Importantly, the ML-estimated hardness of Y2Se17 is 94 HV.
Ga3Fe5TeO15 -> ML-estimated Vickers hardness H_V: 13.0 GPa
Using ZrCu₂Fe₄S? Its ML-estimated Vickers hardness is 3.3 GPa.
% CuGe (Pnma, no. 62): ML-estimated microhardness = 4.91 GPa
SrCaMgAs₂ (RT): ML-estimated hardness = 5.3 GPa